Fd-3m C(100) on P42/mnm IrO2(100) by ML-r²SCAN+rVV10 (remark: this method failed a lab check) => ideal work of separation 4.8 J/m2
NbN(100) [Fm-3m]/BaSnO3(100) [Pm-3m] by ML-r²SCAN+rVV10 (remark: this method failed a lab check) => ideal work of separation 2.4 J/m2